A machine-learned model estimated all of the following values to approximate the stated functional; they are not calculations or measurements. Some random noise has been added.

The surrogate HSE pair binding energy (energy released on pairing) for neutral defects for the Ta interstitial neighboring the Co interstitial in 2H-WSe₂ is 1.5 eV.
Modelling a missing Si atom complexed with Fe at an interstitial site in 3C-carborundum with surrogate HSE, one finds that the binding energy (positive if they attract) (between neutral defects) is 8.0 eV.
What does surrogate HSE give for the binding energy (positive if they attract) (between neutral defects) of a complex of a Na interstitial defect and a B interstitial defect in 3C-silicon carbide (No. 216)? about 1.61 eV.
Surrogate HSE puts the E_bind for neutral defects (isolated defects minus complex) for interstitial Mn adjacent to Mo substituting for Ti (Mn_i–Mo_Ti) in rutile (titanium dioxide) at about 2.39 eV.
The E_bind (neutral pair from neutral constituents, positive if bound) for Cl on P's site next to interstitial O in zinc-blende GaP (F-43m), according to surrogate HSE, is 1.7 eV.
The short answer is that the surrogate HSE binding energy (positive if they attract) (between neutral defects) for the (Ti$_{i}$–Cl$_{i}$) defect complex in Cu$_2$O (Pn$\bar{3}$m, #224) is 2.2 eV.
Evaluating the binding energy (positive if they attract) (between neutral defects) for the Ptᵢ–In(N) complex in sinoite (Si₂N₂O) with surrogate HSE gives about 6.6 eV.
